## monoclinic Au4HfCaO9 (P2/m)
ML-r²SCAN results
volume: 13.7 Å³ per atom

## monoclinic InAg2F6 (P21/c)
ML-r²SCAN results
interband ε2 (0.75 eV): 1.50